# Estimates from a network trained on simulations for materials that may not exist (not simulated directly)

We ran ML-r²SCAN with HSE06 band edges on N on Se's site in CuInZrSe3 [Cmcm] (remark: further charges may be stable) and found that its transition level above valence band (0/-1) is 0.00 eV.
We ran ML-r²SCAN with HSE06 band edges on YPd₃ on Ge(110) (remark: this method failed a lab check) and found that its electron barrier is 0.58 eV.
When monolayer arsenene contacted by TaC(100) is calculated with ML-r²SCAN+rVV10 with HSE06 band edges (remark: this method failed a lab check), the electron barrier is 0.29 eV.
We ran ML-r2SCAN meta-GGA on LaMgPd6 [P4/mmm] and found that its estimated band gap is 0.00 eV.
When amorphous silicon tantalum scandium oxide (Ta/(Si+Ta+Sc) = 0.33, Sc/(Si+Ta+Sc) = 0.19) is calculated with an ML model of a learned potential, the density is 4.20 g/cm³.
We ran ML-r²SCAN+rVV10 with HSE06 band edges on H in an interstitial position (Hᵢ) in ZnSnSb₂ [I-42d] (in the growth that favours it most) (remark: further charges may be stable) and found that its formation energy with Fermi level in mid gap is 1.76 eV.
We ran ML-r2SCAN meta-GGA on Ag in dilute solid solution in W [Im-3m] and found that its heat of solution from its element is 2.68 eV.
When Pd in dilute solid solution in Sn [I4₁/amd] is calculated with ML-r2SCAN meta-GGA, the heat of solution from its element is -0.49 eV.